TbErSO2 (#164) was studied in ML-r2SCAN, where its S-wave velocity VS equals 2.86 km s⁻¹.
Mg2V3O8 (#2) was studied in ML-r²SCAN+U, where its gap to the next-higher conduction band in the same spin channel equals 0.05 eV.